Learned estimates of DFT results for materials that may not exist (not first-principles results).

Crystal  Space group  System  Functional  Result
InZnBeI(100) surface  P-4, #81  -  ML-r2SCAN meta-GGA  work function 4.3 eV
Y2ZnS4  Pnma, #62  at 300 K  ML-r2SCAN meta-GGA  isotopically pure lattice thermal conductivity 4 W/(m K)
Mg2AgLa  Pmmn, #59  -  ML-r2SCAN meta-GGA  plasma frequency 3.1 eV
ordered MgTe0.5S0.5  R-3m, #166  -  ML-r2SCAN meta-GGA  mean lattice thermal conductivity with one isotope of each element at 300 K by the Boltzmann equation in r2SCAN 2.8 W/(m K)